Machine-learning estimates, not calculations

With ML-r2SCAN meta-GGA, we obtain for vacancy-assisted diffusion of substitutional rhenium on platinum sites in cubic Pt (Fm3̄m) (fcc) a migration barrier of 1.67 eV. Calculations on Seᵢ diffusion in cubic Y₂O₃ (Ia3̄) (bixbyite, charge state 0) with estimated r2SCAN meta-GGA yield a migration barrier of 1.12 eV. Calculations on Taᵢ diffusion in trigonal La₂O₃ (P3̄m1) (hexagonal, charge state +2) with ML-estimated HSE06 hybrid DFT yield a migration barrier of 1.71 eV. With ML-estimated r2SCAN meta-GGA, we obtain for Te migration by the interstitial mechanism in Si2N2O (Cmc21) (orthorhombic, charge 0) a migration barrier of 0.76 eV. With ML-r2SCAN meta-GGA, we obtain for Clᵢ diffusion in cubic InP (F4̄3m) (zinc-blende, charge state +3) a migration barrier of 1.59 eV. With estimated r2SCAN meta-GGA, we obtain for Moᵢ diffusion in cubic CdTe (F4̄3m) (zinc-blende, charge state 0) a migration barrier of 0.82 eV. Calculations on Pᵢ diffusion in hexagonal WS₂ (P6₃/mmc) (bulk 2H, charge state +1) with estimated HSE06 hybrid DFT yield a migration barrier of 0.98 eV. Calculations on Geᵢ diffusion in cubic Cu₂O (Pn3̄m) (cuprite, charge state +2) with estimated HSE06 hybrid DFT yield a migration barrier of 0.66 eV.